# Surrogate-model predictions for real and hypothetical materials

Crystal, Space group, Functional, Result
Co3FeO4, Pm-3m, ML-r²SCAN+U, spin-wave bandwidth 116 meV
SrMn2O4, Pbcn, ML-r²SCAN+U, estimated direct gap Eg^dir 2.58 eV
Y2RuTiAg4, I-4m2, ML-r²SCAN, lowest unscreened intraband plasma energy over electric-field directions 2.76 eV
Au4Ag2Pt2Ba3, P-3m1, ML-r²SCAN, density of states at the Fermi energy including spin-orbit interaction 0.238 per eV per atom
LaGdO3, P6_3/mmc, ML-r²SCAN and HSE06, phonon contribution to the static permittivity 17.2
Sn3NiGa12, Pmmm, ML-r²SCAN, density of states at the Fermi energy including spin-orbit interaction 0.367 per eV per atom
Ta2BaB4Se6O6, C2/c, ML-r²SCAN, Fröhlich electron-phonon coupling parameter for holes 2.05
SbNb4Po4As4, F-43m, ML-r²SCAN, reflectivity for light of wavelength 450 nm 46.6 %
Pb4BaCl10, R-3m, ML-r²SCAN+rVV10, phonon free energy at 298 K -59 meV per atom
YGe4Sn, Cmmm, ML-r²SCAN, imaginary part of the interband dielectric function at 1.25 eV 45.0
Ag2In2SrTe3CS3, Cc, ML-r²SCAN+rVV10, specific heat at constant volume at 298 K 0.267 J/(g K)
"interface of Ge with In0.5625Al0.0625Ga0.375As0.625P0.375, coherently strained to (110)-oriented Si0.03125Ge0.96875", -, ML-HSE06 + spin-orbit coupling, estimated band gap Eg of the first layer 0.71 eV